Compound	Symmetry	System	Method	Result
Cs7ThCd3Ga2Br19	P21/c	-	ML-HSE06	predicted band gap 3.08 eV
AuV₃	Fm3̄m, #225	(110) facet	ML-r2SCAN	surface energy 2.09 J/m²